Surrogate-model predictions

When Lu on Hf's site next to a vacancy of O in polar orthorhombic HfO2 is calculated with surrogate HSE06, the equilibrium binding energy at the conduction band's bottom is -0.13 eV.